A fitted model's guesses for possibly hypothetical materials.

## Ag3PdAl3O8 (C2/m)
ML-r2SCAN results
effective mass of holes: 1.87 mₑ

## YMnScGaO₆ (P31m, trigonal)
ML-r2SCAN results
effective mass of holes: 5.3 mₑ

## Sr₆Li₃Tc₃Ge₃N₁₆ (P1̄, triclinic)
ML-r2SCAN results
effective mass of holes: 4.7 mₑ

## Na₃PO₂S₂ (Pbca, orthorhombic)
ML-r2SCAN results
effective mass of holes: 7.6 mₑ

## RbKAs₃ (Fmmm, orthorhombic)
ML-r2SCAN+rVV10 results
effective mass of holes: 0.56 mₑ

## MgZrCl₆ (P3̄1c, trigonal)
ML-r2SCAN+rVV10 results
effective mass of holes: 4.3 mₑ

## CsLaCoCl6 (C2)
ML-r2SCAN+U+rVV10 results
effective mass of holes: 11.9 mₑ

## Ba₁₆CuHf₃O₂₄ (P1̄, triclinic)
ML-r2SCAN results
effective mass of holes: 6.6 mₑ

## RbNp₂SbSe₈ (Cm, monoclinic)
ML-r2SCAN+rVV10 results
effective mass of holes: 1.89 mₑ

## Ba₂ThO₄ (Pbam, orthorhombic)
ML-r2SCAN results
effective mass of holes: 3.22 mₑ

## TlCuUS₃ (P4₁2₁2, tetragonal)
ML-r2SCAN+rVV10 results
effective mass of holes: 6.5 mₑ

## TlGeF3 (R3m)
ML-r2SCAN+rVV10 results
effective mass of holes: 1.04 mₑ

## Hf₂Se₃Br₄Cl (C2/m, monoclinic)
ML-r2SCAN+rVV10 results
effective mass of holes: 2.34 mₑ

## C₂₀H₁₄I₂N₄O₂ (P1̄, triclinic)
ML-r2SCAN+rVV10 results
effective mass of holes: 5.4 mₑ

## Ag2ZrS3 (Fdd2)
ML-r2SCAN+rVV10 results
effective mass of holes: 0.96 mₑ

## YAg₅S₄ (Immm, orthorhombic)
ML-r2SCAN+rVV10 results
effective mass of holes: 0.55 mₑ